ML-r²SCAN+U predicts that Bi14 O36 Se5 (C2, monoclinic) has a Debye temperature θD of 265 K.

ML-r2SCAN gives Ba2 Cr7 N3 P7 U1 (P1, triclinic) a Debye temperature θD of 400 K.

ML-r2SCAN predicts that Ho2 Mg1 O6 Ru1 (P21/c, monoclinic) has a Debye temperature θD of 470 K.

ML-r2SCAN predicts that Cs1 Mn1 O11 Tc2 Ti9 (P-1, triclinic) has a Debye temperature θD of 496 K.

ML-r²SCAN+rVV10 gives F2 H8 P2 Se12 (P21/c, monoclinic) a Debye temperature θD of 164 K.

ML-r2SCAN predicts that C1 Sm3 Zn1 (Pm-3m, cubic) has a Debye temperature θD of 277 K.

ML-r2SCAN predicts that Cu7 Si1 (Fm-3m, cubic) has a Debye temperature θD of 383 K.

ML-r²SCAN+rVV10 gives Bi10 S3 (R-3m, rhombohedral) a Debye temperature θD of 152 K.